Al₂InN₃ (space group #194), N_{Al} defect by ML-r2SCAN with HSE06 band edges (remark: further charges may be stable) → trap level Et − Ev (−/0) 2.0 eV
Zn₄AlGaO₇(10-10) (space group #194) by ML-r2SCAN → IP 5.9 eV
Ba₀.₅Ca₀.₅TiO₃/NaTaO₃ interface, (001) orientation, at the in-plane lattice constant of Ba₀.₅Ca₀.₅TiO₃ by an ML model of a dielectric-dependent hybrid+SOC (remark: this method failed a lab check) → valence band offset Ev(first layer) − Ev(second layer) 0.5 eV
PbTiO3/Sr0.5Pb0.5Hf0.75Ti0.25O3 on Na0.5Ag0.5SbO3(001) by an ML model of a dielectric-dependent hybrid+SOC (remark: this method failed a lab check) → conduction band offset Ec(second layer) − Ec(first layer) 0.9 eV
Ba₂HoMn₆Cu₃W₃O₂₁ (space group #3) by ML-PBEsol+U → εs 25
LiGeSeS(010) (space group #2), from the bulk band edges by ML-HSE06 → IP 5.9 eV
In₀.₁₂₅Al₀.₄₃₇₅Ga₀.₄₃₇₅As/In₀.₁₂₅Ga₀.₈₇₅As₀.₆₈₇₅Sb₀.₃₁₂₅ interface, (001) orientation, at the in-plane lattice constant of GaSb by ML-HSE06+SOC (remark: this method failed a lab check) → valence band offset Ev(first layer) − Ev(second layer) -0.3 eV
Ba₄Tl₃Br₂F₁₁ (space group #12) by ML-r2SCAN+rVV10 → estimated VBM–CBM gap 3.0 eV